amorphous In57Si39Zn4 oxide
functional: ML-DFT (r2SCAN)
remark: a learned potential made the glass
static dielectric constant: 10.7

Y3Ni on amorphous Al2O3
functional: ML-DFT (r2SCAN)
remark: a learned potential made the glass; this method failed a lab check
effective work function: 3.39 eV